README: all listed values are machine-learned estimates of what the stated method would give and should not be cited as calculations or measurements. Some random noise has been added.

The value we adopt for the ML-predicted r2SCAN interface segregation energy of an interface between VGe2 (CrSi2 type) and Si(110) containing a single Ge atom replacing Si (remark: an idealized interface) is -0.23 eV.
Density functional theory with ML-predicted r2SCAN puts the segregation energy per atom (most stable interface position minus a position inside the semiconductor) for an interstitial Pt atom in the interfacial region of Re/SiGe(001) (remark: an idealized interface) at -2.49 eV.
The ML-predicted r2SCAN number for the segregation energy (negative when the best interface site is more stable than a site inside the semiconductor) of a single Ta interstitial at the interface of Si(001) with an overlayer of WSi2 (remark: an idealized interface) is -2.9 eV.
With exchange and correlation described by ML-predicted r2SCAN, the segregation energy (energy change on moving the dopant from inside the semiconductor to its most stable interface site) for the ZrCr2/Si(001) heterointerface hosting Zn occupying one Si site (remark: an idealized interface) is about -2.8 eV.
Based on ML-predicted r2SCAN, the dopant segregation energy (positive if the dopant prefers the semiconductor interior to every interface site) for Hf2Pd on Si(001) with a single Te atom replacing Si at the interface (remark: an idealized interface) is estimated at -2.5 eV.
Here the dopant segregation energy (positive if the dopant prefers the semiconductor interior to every interface site) for a single P atom replacing Ge at the boundary between Ge(110) and a film of ZrGe (FeB type) (remark: an idealized interface) is given by ML-predicted r2SCAN as -1.6 eV.
Our ML-predicted r2SCAN estimate of the segregation energy per dopant atom for substitutional Be at the NiP3 (relaxed from COD 1526484)/Si(110) interface (remark: an idealized interface) is about -2.2 eV.
We report the ML-predicted r2SCAN segregation energy per atom (most stable interface position minus a position inside the semiconductor) for an interstitial Zn atom sitting between the Pd (fcc) film and the Si(110) surface (remark: an idealized interface) as -1.9 eV.
We consider the Pd interstitial at the plane of contact between amorphous Hf0.7Ga0.3O1.85 and SiGe3(001) (remark: an idealized interface; a learned potential made the glass), for which the ML-predicted r2SCAN interfacial dopant segregation energy is about 0.1 eV.
For the NiGe/SiGe(001) interface with an extra H atom between lattice sites (remark: an idealized interface), ML-predicted r2SCAN gives the bulk-to-interface transfer energy (dopant energy at the best interface site minus that in the semiconductor) as -1.1 eV.
In the case of a single S interstitial where V3Rh meets Ge(111) (remark: an idealized interface), the dopant segregation energy (best interface site relative to the semiconductor interior, negative if the interface is preferred) from ML-predicted r2SCAN is -2.0 eV.
Within ML-predicted r2SCAN, the best-site segregation energy (interface minus semiconductor interior) for the amorphous Tm0.7Al0.3O0.91N0.39/SiGe3(001) interface with Co at an interstitial site (remark: an idealized interface; a learned potential made the glass) comes to -1.67 eV.
Note on interstitial C sitting between the TiCu film and the Si(001) surface (remark: an idealized interface): dopant segregation energy with ML-predicted r2SCAN is about -4.6 eV.
As for Sc at an interstitial site placed at the amorphous La2O3-on-Si(001) interface (remark: an idealized interface; a learned potential made the glass), the segregation energy (negative when the best interface site is more stable than a site inside the semiconductor) with ML-predicted r2SCAN comes out at -1.1 eV.
Density functional theory with ML-predicted r2SCAN puts the segregation energy (final minus initial energy as the dopant leaves the semiconductor interior for the best interface site) for interstitial Ta at the junction of HfW2 and Si(110) (remark: an idealized interface) at about -2.34 eV.
The ML-predicted r2SCAN prediction for the interface segregation energy of a single Ti interstitial placed at the HfRu-on-Si(110) interface (remark: an idealized interface) is -2.37 eV.
